Neural-network predictions for real and hypothetical materials (not first-principles results)

* AgCu2PSe4 in I-42m, (110) surface, from the bulk band edges: ML-DFT-HSE06 electron affinity (EA) 4.7 eV
* Mg4As2O in I4/mmm, (101) surface, from the bulk band edges: ML-DFT-r2SCAN electron affinity (EA) 2.2 eV
* monoclinic B<sub>6</sub>H<sub>8</sub>MnO<sub>4</sub> in C2/c, No. 15, (2 0 -1) facet, from the bulk band edges: ML-r2SCAN+rVV10 electron affinity (EA) 1.9 eV
* monoclinic Ni<sub>3</sub>(VO<sub>4</sub>)<sub>2</sub> in P2<sub>1</sub>/c, No. 14, (0 0 1) facet, from the bulk band edges: ML-r2SCAN+U electron affinity (EA) 3.9 eV